Estimated by a model fitted to DFT

Co (100) [Fm-3m] on a K3P (0001) [P63/mmc] substrate | ML-estimated r²SCAN+rVV10 (remark: this method failed a lab check: work of separation) | work of separation: 0.5 J m⁻²
PtCoO2 (01-12) [R-3m] on an YSe (100) [Fm-3m] substrate | ML-estimated r²SCAN+rVV10 | work of separation: 2.4 J m⁻²
BeO (10-10) [P63mc] on a SrS (100) [Fm-3m] substrate | ML-estimated r²SCAN+rVV10 | work of separation: 1.2 J m⁻²
γ-LiAlO2-type LiAlO2 (100) with a Ca (001) overlayer | ML-estimated r²SCAN+rVV10 (remark: this method failed a lab check: a work of adhesion's change between two substrates) | work of separation: 0.5 J m⁻²
Ti2C (111) [Fd-3m] on a BiTi8O7 (010) [Cmmm] substrate | ML-estimated r²SCAN+rVV10 | work of separation: 3.4 J m⁻²
PtGe2 (010) [Pnnm] on a HfSe3 (001) [P21/m] substrate | ML-estimated r²SCAN+rVV10 (remark: this method failed a lab check: work of separation) | work of separation: 0.7 J m⁻²
YRh2 (111) [Fd-3m] on a NdAlO3 (0001) [R-3c] substrate | ML-estimated r²SCAN+rVV10 (remark: this method failed a lab check: work of separation) | work of separation: 2.1 J m⁻²
NbAs (001) [I41md] on a SrGa4 (103) [I4/mmm] substrate | ML-estimated r²SCAN+rVV10 | work of separation: 2.5 J m⁻²
LiI (100) [Fm-3m] on a GeTe (100) [Fm-3m] substrate | ML-estimated r²SCAN+rVV10 | work of separation: 0.4 J m⁻²
AlB2 (0001) [P6/mmm] on a BaF2 (111) [Fm-3m] substrate | ML-estimated r²SCAN+rVV10 (remark: this method failed a lab check: work of separation) | work of separation: 0.6 J m⁻²
TiSi2 (001) [Fddd] on a KTbS2 (0001) [R-3m] substrate | ML-estimated r²SCAN+rVV10 (remark: this method failed a lab check: work of separation) | work of separation: 0.3 J m⁻²
orthorhombic perovskite-type CaSnO3 (001) with a Mo (110) overlayer | ML-estimated r²SCAN+rVV10 (remark: this method failed a lab check: a work of adhesion's change between two substrates) | work of separation: 3.5 J m⁻²
Im-3m Cs(110) on P21/m TaSe3(001) | ML-estimated r²SCAN+rVV10 | work of separation: 1.2 J m⁻²
Fm-3m K2Se(111) on Pbcm PbO(100) | ML-estimated r²SCAN+rVV10 | work of separation: 0.3 J m⁻²
In (110) [I4/mmm] on an YTaO4 (11-1) [P2/c] substrate | ML-estimated r²SCAN+rVV10 (remark: this method failed a lab check: work of separation) | work of separation: 0.4 J m⁻²
Gd2BiO2 (103) [I4/mmm] on an AgAlS2 (101) [I-42d] substrate | ML-estimated r²SCAN+rVV10 (remark: this method failed a lab check: work of separation) | work of separation: 1 J m⁻²
TaO2 (100) [P42/mnm] on a GaPO4 (10-10) [P3121] substrate | ML-estimated r²SCAN+rVV10 (remark: this method failed a lab check: work of separation) | work of separation: 1.4 J m⁻²
CuS2 (100) [Pa-3] on a Pr2O3 (100) [Ia-3] substrate | ML-estimated r²SCAN+rVV10 (remark: this method failed a lab check: work of separation) | work of separation: 1.2 J m⁻²
SrPd5 (11-21) [P6/mmm] on a LiPb (11-20) [R-3m] substrate | ML-estimated r²SCAN+rVV10 | work of separation: 2.1 J m⁻²
P-3m1 NiTe2(0001) on Pbam Ru5Si3(100) | ML-estimated r²SCAN+rVV10 | work of separation: 2.4 J m⁻²
spinel-type MgAl2O4 (001) with a Ba (110) overlayer | ML-estimated r²SCAN+rVV10 (remark: this method failed a lab check: a work of adhesion's change between two substrates) | work of separation: 0.5 J m⁻²
MoB (001) [I41/amd] on a TbTe (100) [Fm-3m] substrate | ML-estimated r²SCAN+rVV10 | work of separation: 1.9 J m⁻²
La2BiO2 (101) [I4/mmm] on an Y2C (0001) [R-3m] substrate | ML-estimated r²SCAN+rVV10 | work of separation: 1.8 J m⁻²
rhombohedral trifluoride-type AlF3 (10−10) with a W (110) overlayer | ML-estimated r²SCAN+rVV10 (remark: this method failed a lab check: a work of adhesion's change between two substrates) | work of separation: 0.9 J m⁻²